Estimated by a model fitted to DFT

ML-HSE06 run on 2H-MoS2 (space group P63/mmc), V_Mo-Cu_i pair (remark: shallow levels aren't counted) finished: ε(0/-1) above the valence band maximum = 0.37 eV